Estimated by a model fitted to DFT

## NaCl (110) (rock salt structure) with an Al (001) overlayer
ML-r²SCAN+rVV10 results
remark: this method failed a lab check: a work of adhesion's change between two substrates
work of separation: 0.33 J m-2

## Ir(111) on YF3(010) (β-YF3 structure)
ML-r²SCAN+rVV10 results
remark: this method failed a lab check: a work of adhesion's change between two substrates
work of separation: 0.43 J m-2

## cubic PrH2 (110) deposited on W (110) (Pm-3n)
ML-r²SCAN+rVV10 results
work of separation: 2.7 J m-2

## cubic HoS (100) deposited on tetragonal Ir3Si (101)
ML-r²SCAN+rVV10 results
work of separation: 2.64 J m-2

## Fd-3m Bi2Sn2O7(110) on Fd-3m C(110)
ML-r²SCAN+rVV10 results
work of separation: 1.74 J m-2

## orthorhombic ZrPtGe (001) deposited on tetragonal CaHCl (001)
ML-r²SCAN+rVV10 results
remark: this method failed a lab check: work of separation
work of separation: 0.49 J m-2

## NiSi (111) (MnP structure) with a Zr (0001) overlayer
ML-r²SCAN+rVV10 results
remark: this method has passed no lab check, and failed one on pairs that react
work of separation: 4.26 J m-2

## Pm-3m HfIr3(111) on Pnnm RuSb2(101)
ML-r²SCAN+rVV10 results
remark: this method failed a lab check: work of separation
work of separation: 3.24 J m-2

## ZrO2 (110) (polar orthorhombic hafnia structure) with a La (001) overlayer
ML-r²SCAN+rVV10 results
remark: this method failed a lab check: a work of adhesion's change between two substrates
work of separation: 1.79 J m-2

## Pm-3m LaPd3(111) on Pm-3m CsAu(110)
ML-r²SCAN+rVV10 results
remark: this method failed a lab check: work of separation
work of separation: 1.15 J m-2

## cubic HoHg (110) deposited on cubic ZrW2 (100)
ML-r²SCAN+rVV10 results
work of separation: 3.27 J m-2

## cubic ErSb (100) deposited on cubic SrPd2 (100)
ML-r²SCAN+rVV10 results
work of separation: 1.75 J m-2

## C2/m TiO(20-1) on P4/nmm CaHI(001)
ML-r²SCAN+rVV10 results
remark: this method failed a lab check: work of separation
work of separation: 0.49 J m-2

## R-3 Y6WO12(01-12) on Pmn21 Cu3AsS4(110)
ML-r²SCAN+rVV10 results
work of separation: 0.86 J m-2

## cubic Rh (111) deposited on cubic Th (111)
ML-r²SCAN+rVV10 results
work of separation: 5.08 J m-2

## orthorhombic Ca2GeO4 (010) deposited on hexagonal ZnO (11-20)
ML-r²SCAN+rVV10 results
work of separation: 1.21 J m-2

## orthorhombic ZrSi (010) deposited on orthorhombic Ca2Al2O5 (110)
ML-r²SCAN+rVV10 results
remark: this method failed a lab check: work of separation
work of separation: 1.02 J m-2

## Fe(110) on W-ended W2B(001) (CuAl2 structure)
ML-r²SCAN+rVV10 results
remark: this method has passed no lab check, and failed one on pairs that react
work of separation: 5.65 J m-2

## I41/amd BaCu2O2(001) on P-3m1 CaMg2Sb2(0001)
ML-r²SCAN+rVV10 results
work of separation: 1.56 J m-2

## cubic Al (111) deposited on monoclinic InNbO4 (110)
ML-r²SCAN+rVV10 results
remark: this method failed a lab check: work of separation
work of separation: 1.53 J m-2

## Pm-3m HfRu(110) on Fm-3m K2O(110)
ML-r²SCAN+rVV10 results
remark: this method failed a lab check: work of separation
work of separation: 2.01 J m-2

## tetragonal Ir3Si (101) deposited on hexagonal Ti5Si3 (10-11)
ML-r²SCAN+rVV10 results
work of separation: 5.11 J m-2

## orthorhombic HfSi2 (010) deposited on cubic SrO (100)
ML-r²SCAN+rVV10 results
remark: this method failed a lab check: work of separation
work of separation: 2.44 J m-2

## P63/mmc Ti(0001) on P63/mmc WSe2(0001)
ML-r²SCAN+rVV10 results
remark: this method failed a lab check: work of separation
work of separation: 1.46 J m-2